Output of a DFT surrogate for known or invented materials:

Crystal	Method	Remark	Electron barrier [eV]
Pm-3m HfRu(110) on R-3m RbNdSe2(0001)	ML-r2SCAN+rVV10 with HSE06 band edges	this method failed a lab check; 4f levels left out	2.44
NiGe (001)/Cu₂O (110) Schottky contact	ML-r2SCAN+rVV10 with HSE06 band edges	this method failed a lab check	0.85
Ni₃P (110)/CaCd₂Sb₂ (10-11) Schottky contact	ML-r2SCAN+rVV10 with HSE06 band edges	this method failed a lab check	0.53
ZrSi₂ (010)/AlF₃ (11-20) Schottky contact	ML-r2SCAN+rVV10 with HSE06 band edges	this method failed a lab check	2.77
PtGe (001)/K₂S₃ (010) Schottky contact, fit 3	ML-r2SCAN+rVV10 with HSE06 band edges	this method failed a lab check	0.80
NiSi (001)/BiPO₄ (0001) Schottky contact	ML-r2SCAN+rVV10 with HSE06 band edges	this method failed a lab check	1.83
V (100)/La₂SiO₅ (100) Schottky contact	ML-r2SCAN+rVV10 with HSE06 band edges	this method failed a lab check	1.49
HfB₂ (10-11)/InOF (100) Schottky contact	ML-r2SCAN+rVV10 with HSE06 band edges	this method failed a lab check	-0.35